Estimates from a network trained on simulations for known or invented materials:

formula	functional	remark	electron barrier from the first layer into the second [eV]
GaAs1−xSbx (x = 0.5)/Al0.75Ga0.25As0.0625Sb0.9375, coherently strained to (110)-oriented GaAs0.5625Sb0.4375	ML-HSE06 + spin-orbit coupling	this method failed a lab check	0.21